Estimated by a model fitted to DFT

zinc indium selenide (100) [I-4]/CaNb2O4(100) [Pbcm] interface
functional: ML-r2SCAN+rVV10
ideal work of separation (W_sep): 1.26 J m-2

Pd13Te3(111) [Fd-3m]/tantalum disulfide (0001) [P63/mmc] interface
functional: ML-r2SCAN+rVV10
ideal work of separation (W_sep): 1.48 J m-2

C2/m TiO(20-1) on Cmcm YGe(010)
functional: ML-r2SCAN+rVV10
ideal work of separation (W_sep): 2.36 J m-2

sodium(110) [Im-3m]/Ir4Si5(001) [P21/m] interface
functional: ML-r2SCAN+rVV10
ideal work of separation (W_sep): 1.58 J m-2

nickel monoaluminide (110) [Pm-3m]/PZT 50/50 (110) [I4mm] [perovskite (100)] interface
functional: ML-r2SCAN+rVV10
remark: this method failed a lab check: work of separation
ideal work of separation (W_sep): 1.43 J m-2

SrTl(110) [Pm-3m]/barium titanate (110) [P4mm] interface
functional: ML-r2SCAN+rVV10
remark: this method failed a lab check: work of separation
ideal work of separation (W_sep): 1.68 J m-2

SrMg(100) [Pm-3m]/titanium aluminide (110) [P4/mmm] interface
functional: ML-r2SCAN+rVV10
ideal work of separation (W_sep): 1.92 J m-2

yttrium hexaboride (110) [Pm-3m]/lead titanate (100) [P4mm] interface
functional: ML-r2SCAN+rVV10
remark: this method failed a lab check: work of separation
ideal work of separation (W_sep): 2.08 J m-2

bismuth oxybromide (001) [P4/nmm]/CZTSe(100) [I-4] interface
functional: ML-r2SCAN+rVV10
ideal work of separation (W_sep): 0.26 J m-2

SrGa4(112) [I4/mmm]/tantalum phosphide (101) [I41md] interface
functional: ML-r2SCAN+rVV10
ideal work of separation (W_sep): 2 J m-2

Pm-3m CoGa(110) on P-6m2 WC(10-10)
functional: ML-r2SCAN+rVV10
ideal work of separation (W_sep): 3.74 J m-2

Fd-3m NdPt2(110) on Im-3m Mo(110)
functional: ML-r2SCAN+rVV10
ideal work of separation (W_sep): 3.89 J m-2

Ru(0001) on GaPO4(01−12) (berlinite structure)
functional: ML-r2SCAN+rVV10
remark: this method failed a lab check: a work of adhesion's change between two substrates
separation work: 1.3 J m-2

pentavanadium trisilicide (100) [I4/mcm]/AuSn4(010) [Ccce] interface
functional: ML-r2SCAN+rVV10
ideal work of separation (W_sep): 2.7 J m-2

chromium aluminum carbide (0001) [P63/mmc]/magnesium indium sulfide (100) [Fd-3m] interface
functional: ML-r2SCAN+rVV10
remark: this method failed a lab check: work of separation
ideal work of separation (W_sep): 2.61 J m-2

Pm-3m ScAl3(110) on R-3m Bi4Se3(0001)
functional: ML-r2SCAN+rVV10
ideal work of separation (W_sep): 1.2 J m-2